These calculated values have been blurred a little, so none is exact.

Within the approximate DFT (r2SCAN) approximation, the transition level above valence band (+1/0) for Al_In in bixbyite In2O3 takes the value about -0.53 eV.
Based on approximate hybrid DFT (HSE06), the binding energy (positive if they attract) (between neutral defects) for an Al_Ga-V_Ga pair in indium gallium zinc oxide (InGaZnO4) (P2/m, no. 10, atomically ordered alloy) (remark: the host may rearrange around Al_Ga–v_Ga(0); Al_Ga–v_Ga can rearrange into a lower defect; the host may rearrange around v_Ga(0); v_Ga can rearrange into a lower defect) is estimated at about -0.11 eV.
For ZrSeS on MoSe2 (remark: this method failed a lab check: barrier for holes), we find the approximate r2SCAN+rVV10 with HSE06 band edges hole barrier from the lower sheet into the upper to be about 0.21 eV.
We report the approximate DFT (r2SCAN) binding energy (positive if they attract) (C_O(+3) + C_O(+3) → C_O–C_O(+6)) for C on O's site next to C on O's site in α-Al2O3 (R-3c) (remark: C_O–C_O(+6) may not be converged; a level of C_O–C_O may be missing) as 0.22 eV.
Property: work of separation; system: I41/amd YSi2(103) on P42/mnm MgF2(100) (remark: this method failed a lab check: work of separation); approximate r2SCAN+rVV10 value: about 0.63 J/m².
Entry for Cu as an interstitial at the interface of InAs on GaSb(001) (1.33×10¹⁴ per cm²): approximate hybrid DFT (HSE06) energy relative to the main interface site (as an interstitial, in the interface) = 0.1 eV.
